Ba3ScY [Cmcm, orthorhombic] by ML-r2SCAN meta-GGA => absorption of a small sphere in water (400 to 700 nm) 31.5 μm²/μm³
SrGd3O4Se3 (100) [Amm2, orthorhombic] by ML-r2SCAN meta-GGA => tensile surface stress averaged over directions 0.38 N/m
LiCoNi2 [P4/mmm, tetragonal] by ML-r2SCAN meta-GGA => reflectance (633 nm) 66.5 %
Ca3Sn7Ag4 [C2/m] by ML-r2SCAN meta-GGA => colour CIELAB (L*) 83.3